ML estimates for known or invented materials (not simulated directly)

| formula | space group | functional | electron effective mass m* [m₀] |
|---|---|---|---|
| BaCa7Hf6O24 | P1 | ML-r2SCAN meta-GGA | 3.2 |
| C14H15ClN2O | No. 2 | ML-r²SCAN+rVV10 | 6.2 |
| Mg4Zn3O7 | No. 12 | ML-r2SCAN meta-GGA | 0.32 |
| CaNb2S4 | Pbcm | ML-r2SCAN meta-GGA | 0.69 |